Machine-learning estimates, not calculations

{"compound": "PtCoO₂(0001) [R3̄m]/Bi₂Te₃(0001) [R3̄m]", "method": "surrogate r2SCAN+rVV10", "remark": "this method failed a lab check: work of separation", "work of separation [J/m²]": 2.5}
{"compound": "V₃B₄(001) [Immm]/SiC₂N₄(100) [Pn3̄m]", "method": "surrogate r2SCAN+rVV10", "remark": "this method failed a lab check: work of separation", "work of separation [J/m²]": 2.5}
{"compound": "NbSi₂(112̄1) (C40 type) covered by Rh(001)", "method": "surrogate r2SCAN+rVV10", "remark": "this method has passed no lab check, and failed one on pairs that react", "work of separation [J/m²]": 5.1}
{"compound": "Hf₃Ge(100) [P4₂/n]/IrGe(001) [Pnma]", "method": "surrogate r2SCAN+rVV10", "work of separation [J/m²]": 4.4}
{"compound": "CoSi₂(110) (fluorite type) covered by Zn(0001)", "method": "surrogate r2SCAN+rVV10", "remark": "this method has passed no lab check, and failed one on pairs that react", "work of separation [J/m²]": 2.1}
{"compound": "Sb(0001) on TaN(001) (rock salt structure)", "method": "surrogate r2SCAN+rVV10", "remark": "this method has passed no lab check, and failed one on pairs that react", "work of separation [J/m²]": 1.2}
{"compound": "Pm-3m ScF3(110) on P-4m2 AlInP2(100) [zincblende (110)]", "method": "surrogate r2SCAN+rVV10", "work of separation [J/m²]": 1.4}
{"compound": "NbBO₄(110) [I4₁/amd]/RbNdS₂(101̄4) [R3̄m]", "method": "surrogate r2SCAN+rVV10", "work of separation [J/m²]": 0.5}
{"compound": "MoO₂(010) [P2₁/c]/Ni₃Si(111) [Pm3̄m]", "method": "surrogate r2SCAN+rVV10", "work of separation [J/m²]": 1.7}
{"compound": "NiAl(111) [Pm3̄m]/Mo₃Ga(111) [Pm3̄n]", "method": "surrogate r2SCAN+rVV10", "work of separation [J/m²]": 5.1}
{"compound": "CuS₂(110) [Pa3̄]/Rb₂Se(110) [Fm3̄m]", "method": "surrogate r2SCAN+rVV10", "remark": "this method failed a lab check: work of separation", "work of separation [J/m²]": 0.7}
{"compound": "CuTe(001) [Pmmn]/Mo₂N(101) [I4₁/amd]", "method": "surrogate r2SCAN+rVV10", "work of separation [J/m²]": 2.1}
{"compound": "Ti₂N(111) [P4₂/mnm]/La₁₀Si₈O₃(101̄0) [P6/mmm]", "method": "surrogate r2SCAN+rVV10", "work of separation [J/m²]": 2.8}
{"compound": "NiB(010) [Cmcm]/NaH(100) [Fm3̄m]", "method": "surrogate r2SCAN+rVV10", "remark": "this method failed a lab check: work of separation", "work of separation [J/m²]": 0.9}
{"compound": "ZrS(001) [P4/nmm]/TiN(100) [Fm3̄m]", "method": "surrogate r2SCAN+rVV10", "work of separation [J/m²]": 0.8}
{"compound": "PdGa(110) [P2₁3]/Cu(110) [Fm3̄m]", "method": "surrogate r2SCAN+rVV10", "work of separation [J/m²]": 3.1}
{"compound": "V₈N(110) [P4₂/mnm]/Li₂S(110) [Fm3̄m]", "method": "surrogate r2SCAN+rVV10", "remark": "this method failed a lab check: work of separation", "work of separation [J/m²]": 1.5}
{"compound": "ScPd₃(111) [Pm3̄m]/In(110) [I4/mmm]", "method": "surrogate r2SCAN+rVV10", "work of separation [J/m²]": 2.5}
{"compound": "MoSe₂(0001) [P6₃/mmc]/KYS₂(101̄4) [R3̄m]", "method": "surrogate r2SCAN+rVV10", "work of separation [J/m²]": 0.3}
{"compound": "I4/mmm NbGa3(101) on C2/m TaSb2(10-1)", "method": "surrogate r2SCAN+rVV10", "work of separation [J/m²]": 2.4}
{"compound": "Ta₂GaC(0001) [P6₃/mmc]/RbYS₂(101̄1) [R3̄m]", "method": "surrogate r2SCAN+rVV10", "remark": "this method failed a lab check: work of separation", "work of separation [J/m²]": 1.3}
{"compound": "Cu₂ZnGeS₄(001) [I4̄2m]/BaTiF₆(101̄0) [R3̄m]", "method": "surrogate r2SCAN+rVV10", "work of separation [J/m²]": 0.3}
{"compound": "Ag(100) [Fm3̄m]/SrMg₂As₂(0001) [P3̄m1]", "method": "surrogate r2SCAN+rVV10", "remark": "this method failed a lab check: work of separation", "work of separation [J/m²]": 1.2}
{"compound": "Pm-3m LaCd(110) on R-3m SrCN2(01-12)", "method": "surrogate r2SCAN+rVV10", "remark": "this method failed a lab check: work of separation", "work of separation [J/m²]": 1.2}
{"compound": "R3m CsGeI3(11-20) on F-43m ZnTe(110)", "method": "surrogate r2SCAN+rVV10", "work of separation [J/m²]": 0.3}
{"compound": "CoSi(100) [P2₁3]/YSb(100) [Fm3̄m]", "method": "surrogate r2SCAN+rVV10", "work of separation [J/m²]": 2.3}
{"compound": "Sn(110) [I4₁/amd]/TiN(100) [Fm3̄m]", "method": "surrogate r2SCAN+rVV10", "work of separation [J/m²]": 1}
{"compound": "TiW(111) [Fd3̄m] [bcc (111)]/CrO₂(101) [P4₂/mnm]", "method": "surrogate r2SCAN+rVV10", "work of separation [J/m²]": 5.2}
{"compound": "Cu3Au(111) on LaInO3(100) (orthorhombic perovskite structure)", "method": "surrogate r2SCAN+rVV10", "remark": "this method failed a lab check: a work of adhesion's change between two substrates", "work of separation [J/m²]": 1.3}
{"compound": "ZrC(100) [Fm3̄m]/Ru(101̄0) [P6₃/mmc]", "method": "surrogate r2SCAN+rVV10", "work of separation [J/m²]": 3.4}
{"compound": "Ta₄N₅(001) [I4/m]/InTe(100) [Fm3̄m]", "method": "surrogate r2SCAN+rVV10", "work of separation [J/m²]": 1.2}
{"compound": "Cu(110) [Fm3̄m]/K₂S(110) [Fm3̄m]", "method": "surrogate r2SCAN+rVV10", "remark": "this method failed a lab check: work of separation", "work of separation [J/m²]": 1}